{"formula": "Ag3Bi3InS8", "sg": "R-3m, rhombohedral", "xc": "ML-r²SCAN", "formation energy per atom [eV/atom]": -0.35}
{"formula": "O24Ru4Sr8TeW", "sg": "P-1, triclinic", "xc": "ML-r²SCAN", "remark": "without LO-TO splitting", "highest-frequency Γ mode without LO–TO splitting [cm^-1]": 820}
{"formula": "bilayer GaNH3F3", "xc": "ML-r²SCAN+rVV10", "remark": "this method failed a lab check", "work of adhesion (Wad) [J/m2]": 0.538}
{"formula": "Cd0.0625Mg0.9375Se/In0.5625Al0.4375As0.9375P0.0625 grown on InP(001)", "xc": "ML-HSE06 + spin-orbit coupling", "remark": "this method failed a lab check", "valence band offset of Cd0.0625Mg0.9375Se with respect to In0.5625Al0.4375As0.9375P0.0625 [eV]": -1.52}
{"formula": "C20H12F6O4", "sg": "P-1, triclinic", "case": "C hopping between interstitial positions, ion charge: 1, path: the easiest", "xc": "ML-r²SCAN+rVV10 on a learned potential's paths", "diffusion barrier [eV]": 0.80}
{"formula": "Ag4In7La3", "sg": "C2/m, monoclinic", "case": "(20-1)-oriented surface", "xc": "an ML model of the study of adsorption in HSE06 (starting from r²SCAN's structures)", "nitrogen adsorption energy calculated with the HSE06 hybrid functional [eV]": -0.78}
{"formula": "Li3PdCu3", "sg": "P63/m", "xc": "ML-r²SCAN", "bulk modulus B0 [GPa]": 71}
{"formula": "BaCaK2Pb2Sn", "sg": "Pnma, orthorhombic", "case": "(112)-oriented surface", "xc": "ML-r²SCAN", "surface energy γ [J/m2]": 0.40}
{"formula": "Bi3CuO6", "sg": "Cmc21, orthorhombic", "xc": "ML-r²SCAN", "estimated band gap [eV]": 0.16}
{"formula": "Ta", "sg": "Im-3m, cubic", "case": "isolated Cu solute atom", "xc": "ML-r²SCAN", "heat of solution ΔH_sol from the pure element [eV]": 0.69}
{"formula": "La20.1Si20.1O38.2N21.5 glass", "xc": "an ML model of a learned potential", "density [g/cm3]": 4.88}
{"formula": "Ru on GaSb(110)", "xc": "ML-r²SCAN", "interfacial energy [J/m2]": 1.08}